Compound, Space group, Functional, Estimated band gap [eV]
chalcopyrite MgGeSb₂, -, ML-evGW0, 1.12
CaThP₂, R3̄m, ML-HSE, 0.89